Estimated by a model fitted to DFT

cubic BN, C substituting for B paired with a Co atom at an interstitial site | surrogate HSE06 | charge-conserving binding energy for C_B(+1) + Co_i(0) → C_B–Co_i(+1) 0.96 eV